Surrogate-model predictions

| formula | functional | remark | separation work [J/m^2] |
|---|---|---|---|
| Pm-3m PrHg(111) on P-3m1 CaMg2N2(0001) | estimated r2SCAN+rVV10 | this method failed a lab check: work of separation | 1.3 |
| hexagonal Hf(0001) grown on hexagonal Ba₄Ta₂O₉(0001) | estimated r2SCAN+rVV10 | this method failed a lab check: work of separation | 1.3 |
| R-3m KNdTe2(10-14) on Pn-3m SiC2N4(100) | estimated r2SCAN+rVV10 | - | 0.7 |
| cubic SiC₂N₄(111) grown on trigonal BaMg₂Sb₂(0001) | estimated r2SCAN+rVV10 | - | 1.1 |
| Fd-3m HfMo2(100) on P63/mmc TiSe(10-10) | estimated r2SCAN+rVV10 | - | 2.6 |
| tetragonal CuGaSe₂(101) grown on cubic CdS(110) | estimated r2SCAN+rVV10 | - | 0.5 |
| orthorhombic YGe(111) grown on cubic BAs(110) | estimated r2SCAN+rVV10 | this method failed a lab check: work of separation | 2.1 |
| cubic ScPt(110) grown on cubic ScSb(100) | estimated r2SCAN+rVV10 | - | 1.6 |
| Pm-3m TaIr3(110) on Cmc21 Bi2SiO5(110) | estimated r2SCAN+rVV10 | this method failed a lab check: work of separation | 3 |
| cubic LaPd₃(100) grown on rhombohedral Bi(011̄5) | estimated r2SCAN+rVV10 | - | 2 |
| P4/nmm AgLaOS(001) on R-3m Ba3V2O8(0001) | estimated r2SCAN+rVV10 | - | 0.8 |
| tetragonal TiAlN₂(001) [rock salt (100)] grown on hexagonal Zr(0001) | estimated r2SCAN+rVV10 | - | 3.2 |